TlFe3B4O12 (space group P-1, triclinic); ML-r2SCAN; electron effective mass 9 electron masses
Pmmn CuTe(001) on P-3m1 TiS2(0001); ML-r2SCAN+rVV10 (remark: this method failed a lab check); work of separation 0.3 J/m²
Al0.75Ga0.25As/GaAs0.8125P0.1875 on GaAs(110); ML-HSE06 + SOC (remark: this method failed a lab check); hole barrier from the first layer into the second -0.4 eV
amorphous SiO2/HfO2 interface with 3.6×10¹⁴ cations per cm² (50% Ta, 50% Y) added as an oxide layer; ML-r2SCAN (remark: a learned potential made the glass; this method failed a lab check; the HfO2 is largely crystalline); threshold shift -0.19 V